Estimated by a model fitted to DFT

monoclinic HfO2 in P21/c, As on O's site next to Y on Hf's site by estimated HSE06 hybrid DFT (remark: shallow levels aren't counted) => (+6/+4) level relative to the valence band maximum 1.09 eV
monoclinic ZrO2 in P21/c, Al on Zr's site next to interstitial C by ML-estimated HSE06 hybrid DFT (remark: shallow levels aren't counted) => (-1/-3) level relative to the valence band maximum 4.05 eV